Wherever a method is named below, the value is a machine-learned estimate of what it would give, not a calculation or measurement. Some random noise has been added.

This section concerns the B2AlV cluster in Ge (remark: all defects neutral), whose cumulative binding energy in estimated HSE06 is 0.8 eV.
Note that the estimated HSE06 neutral-pair binding energy for the Zn_i defect in the first coordination shell of substitutional Cu in silicon is 2.06 eV.
[estimated HSE06] The neutral binding energy (referenced to the two isolated neutral defects, positive if pairing is favoured) for the Fe interstitial in the first coordination shell of Mg at a site normally held by Ge in germanium is 1.6 eV.
The estimated HSE06 functional places the neutral binding energy (referenced to the two isolated neutral defects, positive if pairing is favoured) for La on a host lattice site directly beside a substitutional Mo atom in germanium at 1.71 eV.
If estimated HSE06 is used for the vacancy-dopant cluster Te4V in Ge (Fd-3m) after capturing Mo at an interstitial site (remark: all defects neutral), the resulting binding energy of the added interstitial is 1.1 eV.
Turning to a pair of adjacent defects in germanium comprising N on the Ge sublattice and the Al interstitial, the estimated HSE06 binding energy (cost of moving the two defects far apart, all species neutral) amounts to 3.2 eV.
The estimated HSE06 data give the defect-pair binding energy for Pt occupying one Si site and the Zn-on-Si substitution side by side in silicon (remark: all defects neutral) as 1.0 eV.
The estimated HSE06 incremental binding energy (separate cluster and interstitial minus the combined complex, all neutral) for a single Ni interstitial added to the N3V cluster in Ge (Fd-3m) is 1.0 eV.
The predicted defect-defect binding energy for a single Sn atom replacing Ge adjacent to a single La atom replacing Ge in Ge (Fd-3m) (remark: all defects neutral), using estimated HSE06, is 0.36 eV.
Modelling the nearest-neighbour pair of the Zr interstitial and Fe on the Si sublattice in SiGe, ordered as zinc blende (the real alloy is random) with estimated HSE06, one finds that the binding energy (energy released when two neutral defects form a neutral pair) is about 2.3 eV.
The entry for Nb substituting for Si in the first coordination shell of the N interstitial in silicon records the estimated HSE06 binding energy (cost of moving the two defects far apart, all species neutral) as 2.8 eV.
System: a single Mg atom replacing Si next to the Sc_i defect in SiGe (F-43m); functional: estimated HSE06; binding energy (cost of moving the two defects far apart, all species neutral): 2.3 eV.
In this work, the defect-pair binding energy (all species neutral, positive for attraction) for the Pt-on-Ge substitution paired with substitutional Mn on the Ge site at nearest-neighbour distance in germanium at the estimated HSE06 level is 0.6 eV.
Here the pair binding energy for the Cr_i defect adjacent to Ti at a site normally held by Ge in germanium (remark: all defects neutral) is given by estimated HSE06 as about 1.9 eV.
The binding energy that estimated HSE06 assigns to the In-on-Si substitution adjacent to Sn occupying one Si site in SiGe (remark: all defects neutral) is about 0.1 eV.
Estimated HSE06 neutral-state binding energy for a defect pair in SiGe with Ga substituting for Si next to one C atom in an interstitial position: 0.45 eV.
The entry for the nearest-neighbour pair of Y occupying one Ge site and substitutional Nb in germanium records the estimated HSE06 neutral-state binding energy as 2.8 eV.
Here the pair binding energy (neutral charge states, negative if unbound) for the nearest-neighbour pair of a single Br atom replacing Si and the Mn_i defect in SiGe, ordered as zinc blende (the real alloy is random) is given by estimated HSE06 as about 1.5 eV.
